Estimated by a model fitted to DFT

## radium(110) [Im-3m] on a technetium(0001) [P63/mmc] substrate
ML-predicted r2SCAN+rVV10 results
work of separation per unit area: 2.07 J m-2

## Cmcm ZrGe2(010) on P63/mmc Zr(10-11)
ML-predicted r2SCAN+rVV10 results
work of separation per unit area: 3.9 J m-2

## silver metagermanate (001) [P212121] on a tin selenide (100) [Pnma] substrate
ML-predicted r2SCAN+rVV10 results
work of separation per unit area: 1.12 J m-2

## P63mc Ru7B3(0001) on Fm-3m La(111)
ML-predicted r2SCAN+rVV10 results
work of separation per unit area: 4.41 J m-2

## thulium(0001) [P63/mmc] on a LaOS(201) [Cmce] substrate
ML-predicted r2SCAN+rVV10 results
remark: this method failed a lab check: work of separation
work of separation per unit area: 2.89 J m-2

## LiPb(11-20) [R-3m] on a barium ditelluride (112) [I4/mcm] substrate
ML-predicted r2SCAN+rVV10 results
remark: this method failed a lab check: work of separation
work of separation per unit area: 0.61 J m-2

## ruthenium aluminide (110) coating on strontium molybdate (001) (scheelite type)
ML-predicted r2SCAN+rVV10 results
remark: this method failed a lab check: a work of adhesion's change between two substrates
interface separation energy: 0.9 J m-2

## TiTc(110) [Pm-3m] on a magnesium(10-11) [P63/mmc] substrate
ML-predicted r2SCAN+rVV10 results
work of separation per unit area: 2.53 J m-2

## Fm-3m Ag(110) on R-3m NaInS2(10-14)
ML-predicted r2SCAN+rVV10 results
remark: this method failed a lab check: work of separation
work of separation per unit area: 0.9 J m-2

## tungsten(110) [Im-3m] on a scandium niobate (110) [P2/c] substrate
ML-predicted r2SCAN+rVV10 results
remark: this method failed a lab check: work of separation
work of separation per unit area: 1.55 J m-2

## trimolybdenum silicide (110) [Pm-3n] on a KDyS2(10-14) [R-3m] substrate
ML-predicted r2SCAN+rVV10 results
remark: this method failed a lab check: work of separation
work of separation per unit area: 1.75 J m-2

## Im-3m Nb(110) on P6/mmm LaCu2(10-11)
ML-predicted r2SCAN+rVV10 results
work of separation per unit area: 2.74 J m-2

## magnesium silicon nitride (010) [Pna21] on a zirconia(110) [Pca21] substrate
ML-predicted r2SCAN+rVV10 results
work of separation per unit area: 2.38 J m-2

## ErMg(100) [Pm-3m] on a PtCoO2(01-12) [R-3m] substrate
ML-predicted r2SCAN+rVV10 results
work of separation per unit area: 4.07 J m-2

## Pd3Sn(100) [Pm-3m] on a strontium zirconate (010) [Pnma] substrate
ML-predicted r2SCAN+rVV10 results
remark: this method failed a lab check: work of separation
work of separation per unit area: 1.73 J m-2

## Sr(111) on Ca-ended CaTiO3(010) (orthorhombic perovskite structure)
ML-predicted r2SCAN+rVV10 results
remark: this method failed a lab check: a work of adhesion's change between two substrates
interface separation energy: 0.71 J m-2

## dihafnium silicide (001) [I4/mcm] on a ruthenium aluminide (110) [Pm-3m] substrate
ML-predicted r2SCAN+rVV10 results
work of separation per unit area: 4.57 J m-2

## ZrIr3(111) [Pm-3m] on a Nb4AlC3(0001) [P63/mmc] substrate
ML-predicted r2SCAN+rVV10 results
work of separation per unit area: 5.33 J m-2

## niobium carbide (100) [Fm-3m] on a K2HgO2(001) [I4/mmm] substrate
ML-predicted r2SCAN+rVV10 results
remark: this method failed a lab check: work of separation
work of separation per unit area: 0.45 J m-2

## triiron silicide (110) [Fm-3m] on a Sm2O2Te(103) [I4/mmm] substrate
ML-predicted r2SCAN+rVV10 results
remark: this method failed a lab check: work of separation
work of separation per unit area: 1.63 J m-2

## Pm-3m NbIr3(110) on P21/c MoO2(10-1)
ML-predicted r2SCAN+rVV10 results
work of separation per unit area: 2.82 J m-2

## LaZn5(10-10) [P6/mmm] on an indium(001) [I4/mmm] substrate
ML-predicted r2SCAN+rVV10 results
work of separation per unit area: 1.81 J m-2

## vanadium dihydride (110) [Fm-3m] on a Sr3P2O8(01-12) [R-3m] substrate
ML-predicted r2SCAN+rVV10 results
remark: this method failed a lab check: work of separation
work of separation per unit area: 1.21 J m-2

## thulium(0001) [P63/mmc] on a CdZnTe2(112) [P-4m2] [zincblende (110)] substrate
ML-predicted r2SCAN+rVV10 results
remark: this method failed a lab check: work of separation
work of separation per unit area: 1.93 J m-2